Surrogate-model predictions for possibly hypothetical materials (not first-principles results).

With ML-HSE06, we obtain for the (311) surface of barium gallate in Fd-3m (from the bulk band edges) an E_vac − E_VBM of 5.8 eV.